Machine-learning estimates, not calculations

O on Si's site next to interstitial Cl in 3C-SiC (F-43m) was studied in surrogate HSE06, where its pairing energy (n-type limit, E_F = E_c, positive = bound) equals 2.47 eV.

Within ML-predicted HSE06, Zr on Al's site next to interstitial Cu in α-Al2O3 (R-3c) is found to have a pairing energy (p-type limit, E_F = E_v, positive = bound) of -1.08 eV.

Be on Hf's site next to Li on Hf's site in monoclinic HfO2 (P21/c) was studied in surrogate HSE06 (remark: shallow levels aren't counted), where its trap level E_t − E_v (5-/3-) equals 2.58 eV.

Pt on Si's site next to interstitial Cl in diamond cubic Si (Fd-3m) was studied in surrogate HSE06 (remark: shallow levels aren't counted), where its trap depth E_c − E_t (1-/0) equals 0.21 eV.

The sodium–fluorine complex (Na_i–F_i) in quartz (silicon(IV) oxide) (P3_221, no. 154) was studied in surrogate HSE06 (remark: shallow levels aren't counted), where its trap depth E_c − E_t (2-/0) equals 0.26 eV.

Within ML-HSE06, the tungsten–boron complex (W_Ga–B_Ga) in wurtzite gallium mononitride (P6_3mc, no. 186) is found to have a pairing energy (neutral pair from neutral constituents, positive = bound) of 0.27 eV.